These calculated values have been blurred a little, so none is exact.

Density functional theory with approximate r2SCAN puts the work of separation W_sep without relaxation for Nb3Al in contact with a-Al2O3 (remark: a learned potential made the glass) at about 1.6 J/m2.
The entry for crystalline Mo3Pd in contact with a-HfSiO4, with 2 O/nm² at the interface (remark: a learned potential made the glass) records the approximate r2SCAN work of separation W_sep without relaxation as 1.73 J/m2.
System: monolayer MoTe2 on TaN(100); functional: approximate r2SCAN+rVV10; ideal work of separation (unrelaxed): 1.9 J/m2.
The predicted work of separation W_sep without relaxation for crystalline Rh in contact with a-HfSiO4 (remark: a learned potential made the glass), using approximate r2SCAN, is 0.97 J/m2.
Next is largely disordered TiZr in contact with a-HfO2, with 7 O/nm² at the interface (remark: a learned potential made the glass), where approximate r2SCAN puts the work of separation W_sep without relaxation at 3.67 J/m2.
As for largely disordered NiSr in contact with a-HfO2 (remark: a learned potential made the glass), the work of separation W_sep without relaxation with approximate r2SCAN comes out at about 2.76 J/m2.
Question: For 1L-ZrS2 in contact with W(100) (remark: the sheet didn't stay whole), what is the ideal work of separation (unrelaxed) in approximate r2SCAN+rVV10? Answer: 3.30 J/m2.
The approximate r2SCAN result for the work of separation W_sep without relaxation of crystalline Hf3WC4 in contact with a-Al2O3 (remark: a learned potential made the glass) is 1.41 J/m2.
If you need the work of separation W_sep without relaxation for largely disordered LaTa in contact with a-Al2O3, with 2 O/nm² at the interface (remark: a learned potential made the glass), approximate r2SCAN gives about 3.92 J/m2.
Method: approximate r2SCAN; property: work of separation W_sep without relaxation; structure: Au3Be on amorphous Al2O3 (remark: a learned potential made the glass); value: about 1.79 J/m2.
For the work of separation W_sep without relaxation for InMo on amorphous Al2O3 (remark: a learned potential made the glass), the approximate r2SCAN value is about 0.54 J/m2.
For a system consisting of 1L-Sb2Te3 in contact with Ta(110) (remark: the sheet didn't stay whole), the approximate r2SCAN+rVV10 ideal work of separation (unrelaxed) is about 3.8 J/m2.
For Tc3Mo in contact with a-Al2O3 (remark: a learned potential made the glass), the work of separation W_sep without relaxation at the approximate r2SCAN level of theory is 2.90 J/m2.
With exchange and correlation described by approximate r2SCAN, the work of separation W_sep without relaxation for crystalline Ti3Mo in contact with a-HfO2, with 4.5 O/nm² at the interface (remark: a learned potential made the glass) is 3.54 J/m2.
